Wherever a method is named below, the value is a machine-learned estimate of what it would give, not a calculation or measurement. Some random noise has been added.

Modelling the GdSi2/Ge(111) interface with the Be-on-Ge substitution (remark: an idealized interface) with estimated r2SCAN, one finds that the best-site segregation energy (interface minus semiconductor interior) is -1.20 eV.
For an extra Fe atom between lattice sites next to one Cl atom in an interstitial position in wurtzite BeO, we find the estimated HSE06 defect binding energy (pair and separate parts all uncharged, positive means bound) to be 4.4 eV.
Turning to Al at an interstitial site located at the Si(001)/amorphous SnO2 boundary (remark: an idealized interface; a learned potential made the glass), the estimated r2SCAN dopant segregation energy (best interface site relative to the semiconductor interior, negative if the interface is preferred) amounts to -5.2 eV.
The estimated HSE06 functional places the pair binding strength (energy by which the neutral pair lies below its separate neutral constituents) for the nearest-neighbour pair of Y substituting for Ge and an interstitial Zn atom in SiGe, ordered as zinc blende (the real alloy is random) at 3.7 eV.
The binding energy (energy released when two neutral defects form a neutral pair) obtained with estimated HSE06 for Ge with one P atom in place of a host Ge atom sitting right next to interstitial vanadium is 0.6 eV.
We consider the Pd_i defect at the buried interface of Ca-covered Si(111) (remark: an idealized interface), for which the estimated r2SCAN segregation energy (negative when the best interface site is more stable than a site inside the semiconductor) is -2.6 eV.
